intermetallic SrMgGa₂Al [P4₂/mmc, tetragonal] / ML-DFT-r2SCAN / longitudinal sound speed: 5.12 km/s
hafnium gallium nitride (Hf₃GaN₂) [P6₃/mmc, hexagonal] / ML-DFT-r2SCAN / longitudinal sound speed: 5.47 km/s
intermetallic Ba₅Au₄Ga [P4/mmm, tetragonal] / ML-DFT-r2SCAN / longitudinal sound speed: 2.61 km/s
Zr3Al2 [P4/mmm] / ML-DFT-r2SCAN / longitudinal sound speed: 5.85 km/s
Sc3Tl3Ga4Fe3Sn2 [P63/mmc] / ML-DFT-r2SCAN / longitudinal sound speed: 3.83 km/s
Ru₁₂Pd₄Ir₉Mo₃Fe₄ [P4/nbm, tetragonal] / ML-DFT-r2SCAN / longitudinal sound speed: 5.76 km/s
lanthanum yttrium gallium oxide (La₃Y₆Ga₂O) [P4/mnc, tetragonal] / ML-DFT-r2SCAN / longitudinal sound speed: 4.10 km/s
intermetallic Nb₆Cu₇Ga₁₆ [Fm3̄m, cubic] / ML-DFT-r2SCAN / longitudinal sound speed: 5.35 km/s
SnBiBS₄ [P2₁, monoclinic] / ML-r2SCAN+rVV10 / longitudinal sound speed: 2.94 km/s
Nb₂LiNaGe₂O₁₀ [P1̄, triclinic] / ML-DFT-r2SCAN / longitudinal sound speed: 5.92 km/s
Mg2Ir2Ge [C2/c] / ML-DFT-r2SCAN / longitudinal sound speed: 4.38 km/s
Ba2BiMgO6 [C2/m] / ML-DFT-r2SCAN / longitudinal sound speed: 4.86 km/s
intermetallic Hf₂GaW [P2₁/m, monoclinic] / ML-DFT-r2SCAN / longitudinal sound speed: 4.24 km/s
Zn₆H₄As₂O₄ [P2₁/c, monoclinic] / ML-r2SCAN+rVV10 / longitudinal sound speed: 3.63 km/s
titanium molybdenum tungsten oxide (Ti₄MoWO₆) [P3̄, trigonal] / ML-DFT-r2SCAN / longitudinal sound speed: 7.06 km/s
Ni₄Ga₂Nb₂Mg₃Ge₄ [Cm, monoclinic] / ML-DFT-r2SCAN / longitudinal sound speed: 5.72 km/s
intermetallic TiZr₁₂Zn₃ [P4/mmm, tetragonal] / ML-DFT-r2SCAN / longitudinal sound speed: 4.84 km/s
Ba2GeAs2O7 [P-421m] / ML-DFT-r2SCAN / longitudinal sound speed: 4.33 km/s
niobium nickel phosphide (Nb₄NiP) [P4/mcc, tetragonal] / ML-DFT-r2SCAN / longitudinal sound speed: 6.55 km/s
Ca2HfAu4Si3 [P-4m2] / ML-DFT-r2SCAN / longitudinal sound speed: 3.97 km/s
Os₆Sn₁₂Nb₃₀LiN₂ [I4/mmm, tetragonal] / ML-DFT-r2SCAN / longitudinal sound speed: 5.37 km/s
Ta2Nb3FeAu2 [I4/mmm] / ML-DFT-r2SCAN / longitudinal sound speed: 4.43 km/s
H₂₄C₁₃N₁₀O₆ [Fddd, orthorhombic] / ML-r2SCAN+rVV10 / longitudinal sound speed: 4.35 km/s
intermetallic Mg₄PdPt [I422, tetragonal] / ML-DFT-r2SCAN / longitudinal sound speed: 4.57 km/s
rubidium thulium copper bromide (Rb₃Tm₂Cu₄Br₁₃) [Pn3̄, cubic] / ML-r2SCAN+rVV10 / longitudinal sound speed: 2.77 km/s
BaSrCO₃F₂ [P6₃, hexagonal] / ML-r2SCAN+U / longitudinal sound speed: 4.71 km/s
MgNi4Ir [F-43m] / ML-DFT-r2SCAN / longitudinal sound speed: 5.59 km/s
YSi₆Pb₅ [F4̄3m, cubic] / ML-DFT-r2SCAN / longitudinal sound speed: 3.58 km/s
NdSCl [R3̄m, rhombohedral] / ML-r2SCAN+rVV10 / longitudinal sound speed: 3.49 km/s
intermetallic Sc₂Cr₃Mg [R3̄m, rhombohedral] / ML-DFT-r2SCAN / longitudinal sound speed: 5.36 km/s
CaBaTeSeO₈ [P3̄m1, trigonal] / ML-DFT-r2SCAN / longitudinal sound speed: 5.55 km/s
calcium manganese cobalt phosphide (CaMnCoP₂) [Cm, monoclinic] / ML-DFT-r2SCAN / longitudinal sound speed: 5.10 km/s